Surrogate-model predictions

{"formula": "tetragonal titanium trialuminide (112)/bcc potassium(110) junction", "xc": "ML-estimated r2SCAN+rVV10", "work per unit area to separate the interface into two free surfaces [J m⁻²]": 0.84}
{"formula": "bcc tantalum(100)/monoclinic indium germanate (010) junction", "xc": "ML-estimated r2SCAN+rVV10", "remark": "this method failed a lab check: work of separation", "work per unit area to separate the interface into two free surfaces [J m⁻²]": 3.11}
{"formula": "tetragonal AgLaOS(001)/tetragonal tin(IV) fluoride (001) junction", "xc": "ML-estimated r2SCAN+rVV10", "work per unit area to separate the interface into two free surfaces [J m⁻²]": 0.47}
{"formula": "kagome CoSn(20-21)/hexagonal samarium(0001) junction", "xc": "ML-estimated r2SCAN+rVV10", "work per unit area to separate the interface into two free surfaces [J m⁻²]": 2.89}